Approximate values from a learned model for possibly hypothetical materials (not calculations)

compound  symmetry  system  theory  remark  result
tetragonal Cu$_{2}$AlBSe$_{4}$  I$\bar{4}$, tetragonal  Ti incorporated on the Cu sublattice, growth conditions most conducive to defect formation  ML-r²SCAN with HSE06 band edges  further charges may be stable  midgap formation energy 3.65 eV
tetragonal BeZnSi$_{2}$As$_{4}$  I$\bar{4}$, tetragonal  Sm incorporated on the Zn sublattice, growth conditions most conducive to defect formation  ML-r²SCAN with HSE06 band edges  further charges may be stable  midgap formation energy 3.14 eV
Bi2GeS4  R-3m  interstitial Li  an ML model of the study of a defect (r²SCAN+rVV10, against HSE06's band edges)  further charges may be stable  defect formation enthalpy at mid-gap E$_{F}$ under the growth conditions most favourable to the defect 0.06 eV
orthorhombic BiInS$_{3}$  Pnma, orthorhombic  Au incorporated on the In sublattice, growth conditions most conducive to defect formation  ML-r²SCAN+rVV10 with HSE06 band edges  further charges may be stable  midgap formation energy 0.88 eV
monoclinic Cu$_{2}$HgSiTe$_{3}$Se  Cm, monoclinic  Mg incorporated on the Cu sublattice, growth conditions most conducive to defect formation  ML-r²SCAN+rVV10 with HSE06 band edges  further charges may be stable  midgap formation energy 0.91 eV
monoclinic CaGa$_{2}$O$_{4}$  -  La incorporated on the Ca sublattice, growth conditions most conducive to defect formation  ML-r²SCAN with HSE06 band edges  further charges may be stable  midgap formation energy -1.06 eV
monoclinic Rb$_{2}$PbSe$_{3}$  C2/m, monoclinic  Pb-on-Se antisite, growth conditions most conducive to defect formation  ML-r²SCAN with HSE06 band edges  further charges may be stable  midgap formation energy 1.41 eV
rhombohedral Li$_{4}$VMo$_{4}$O$_{16}$  R3m, rhombohedral  native O interstitial, growth conditions most conducive to defect formation  ML-r²SCAN with HSE06 band edges  further charges may be stable  midgap formation energy 2.01 eV
orthorhombic BiNbO$_{4}$  -  Pd incorporated on the Bi sublattice  an ML model of the study of a defect (r²SCAN, against HSE06's band edges)  further charges may be stable  defect formation enthalpy at mid-gap E$_{F}$ under the growth conditions most favourable to the defect 1.59 eV
orthorhombic Mg$_{2}$ZnO$_{3}$  Cmc2$_{1}$, orthorhombic  C incorporated on the O sublattice, growth conditions most conducive to defect formation  ML-r²SCAN with HSE06 band edges  further charges may be stable  midgap formation energy 5.15 eV
monoclinic As$_{2}$Te$_{3}$  C2/m, monoclinic  Si incorporated on the As sublattice, growth conditions most conducive to defect formation  ML-r²SCAN+rVV10 with HSE06 band edges  further charges may be stable  midgap formation energy 0.85 eV
GaP3N6  P21/c  N on P's site, in the growth that favours it most  ML-r²SCAN with HSE06 band edges  further charges may be stable  midgap formation energy 6.98 eV